Formula  Theory  Remark  Hole barrier from the first layer into the second [eV]
β-Al0.5In0.5GaO3/β-Al0.75In0.25GaO3 on β-Al1.25In0.5Ga0.25O3(001)  an ML model of a dielectric-dependent hybrid + spin-orbit coupling  this method failed a lab check  0.23
PbZrO3/CaZrO3 interface grown on SrZr0.5Hf0.5O3(001)  an ML model of a dielectric-dependent hybrid + spin-orbit coupling  this method failed a lab check  1.19